Machine-learning estimates, not calculations

Q: What does ML-HSE06 give for the K–vacancy pair (Va_C–K_C) in cubic carbon (Fd-3m)?
A: The binding energy (K_C^× + Va_C^× -> (K_C–Va_C)^×, positive = bound) is 10.2 eV.

Q: What does ML-estimated HSE06 give for a pair made of Ni in an interstitial position and Be in an interstitial position (Ni_i–Be_i) in cubic ceria?
A: The binding energy (Be_i^•• + Ni_i^•• -> (Be_i–Ni_i)^••••, positive = bound) is -0.24 eV.